Values estimated by a neural network for known or invented materials (not simulated directly):

ML-DD-RSH-CAM run on Ca2Ge3O8 [C2/m, No. 12], In_Ca center (remark: further charges may be stable) finished: donor level (+1/0) above Ev = 5.83 eV